Properties predicted by machine learning for real and hypothetical materials (not simulated directly).

Calculations on hexagonal GaRh2 (space group P-62m) with ML-r2SCAN yield an electron-phonon resistivity at 300 K of 51 uOhm cm.
With ML-PBEsol, we obtain for monoclinic Nb2SiPd2Se2S (space group Cm) an electron-phonon resistivity at 300 K of 83 uOhm cm.
Calculations on hexagonal Pt3Pd9Ga8La4 (space group P63/mmc) with ML-r2SCAN yield an electron-phonon resistivity at 300 K of 52 uOhm cm.
With ML-r2SCAN, we obtain for tetragonal Ti2AlTlGePd2Au (space group P4mm) an electron-phonon resistivity at 300 K of 35.8 uOhm cm.
Calculations on monoclinic GaCoCe (space group C2/m) with ML-r2SCAN yield an electron-phonon resistivity at 300 K of 86 uOhm cm.
With ML-r2SCAN, we obtain for tetragonal CoFe4 (space group P42/mnm) an electron-phonon resistivity at 300 K of 5.7 uOhm cm.
Calculations on orthorhombic Au6Al3Sc2Ca4 (space group Ibam) with ML-r2SCAN yield an electron-phonon resistivity at 300 K of 64 uOhm cm.
Calculations on La2AgZn3 (space group Fm-3m) with ML-r2SCAN yield an electron-phonon resistivity at 300 K of 94 uOhm cm.
Calculations on RuPdAg (space group C2/m) with ML-r2SCAN yield an electron-phonon resistivity at 300 K of 12.2 uOhm cm.
With ML-r2SCAN, we obtain for orthorhombic Mg3Cu5Pt (space group Imm2) an electron-phonon resistivity at 300 K of 6.5 uOhm cm.
Calculations on triclinic Pt8Pd2Si3Se5 (space group P1) with ML-PBEsol yield an electron-phonon resistivity at 300 K of 37.9 uOhm cm.
Calculations on trigonal ZrZn2N2 (space group P-3m1) with ML-r2SCAN yield an electron-phonon resistivity at 300 K of 22.9 uOhm cm.